At the ML-r2SCAN+rVV10 with HSE06 band edges level, the TiH₂ (101)/AlFeSb₂ (112) (P4̄m2) [zincblende (110)] interface (remark: this method failed a lab check) shows a barrier height Φ_Bn of 0.5 eV.
At the ML-r2SCAN+rVV10 with HSE06 band edges level, the Ti₂AlN (0001)/hexagonal CdSe (101̄0) interface (remark: this method failed a lab check) shows a barrier height Φ_Bn of -0.1 eV.
At the ML-r2SCAN level, a (0001) slab of K₂In₄O₇ (P3̄1m) shows an energy of adsorption of NH₃ (r²SCAN meta-GGA) of -0.9 eV.
According to ML-r2SCAN, ZrZn₂W₃Mo₆ (Cmmm) has a plasma frequency of 4.0 eV.
According to ML-r2SCAN+rVV10 with HSE06 band edges, Fe_Al in Be₃Al₅Te₃As₅ (R3̄m) (remark: further charges may be stable) has a transition level ε(0/1+) measured from the VBM of 0.1 eV.
According to ML-r2SCAN with HSE06 band edges, a Sm/AlGaN₂ (0001̄) stack (remark: this method failed a lab check; 4f levels left out) has a barrier height Φ_Bn of 1.8 eV.
At the ML-r2SCAN+rVV10 level, monolayer arsenene on Sn(101) shows an unrelaxed work of separation W_sep of 0.4 J m⁻².
According to ML-r2SCAN, a (104) slab of Y₂CoAuC (P4/mmm) has a WF of 3.2 eV.
According to ML-r2SCAN, the Co_Si + Si_Co antisite pair in Hf₂CoSi₂ (C2/m) (charge: 0) has a site-exchange energy for two neighboring atoms of 2.3 eV.
According to ML-r2SCAN, Sr₃BeO₄ (R3̄c) has an incompressibility of 94 GPa.
According to ML-r2SCAN, amorphous Ge₃₈Se₅₄Te₈ (remark: a learned potential made the glass) has a static k value of 12.
At the ML-r2SCAN with HSE06 band edges level, a Pd₃Sn/O-terminated diamond (001) stack (remark: this method failed a lab check) shows a barrier height Φ_Bn of 2.8 eV.
At the ML-r2SCAN+U level, V₉Ga₂O₃F₂₁ (C2/m) shows a G of 35 GPa.
At the ML-r2SCAN level, CaZn₂AuAl (C2) shows a G of 21 GPa.
At the ML-r2SCANh level, SmY₇V₈O₃₂ (I4̄) shows a ΔE_f of -3.3 eV/atom.
According to ML-r2SCAN+rVV10, Mg7PbSe8 (P63/mmc) has a ΔE_f of -1.4 eV/atom.